{"formula": "Rh₂SnAs(010) surface", "sg": "No. 31", "xc": "ML-r2SCAN meta-GGA", "work function [eV]": 4.66}
{"formula": "MgRh(AsO4)F2", "sg": "Pna21", "xc": "ML-r2SCAN meta-GGA", "formation energy [eV per atom]": -1.98}